## Yb₃Si₅ on top of c-BN(001)
ML-DFT-r2SCAN results
interface energy: 3.73 J/m²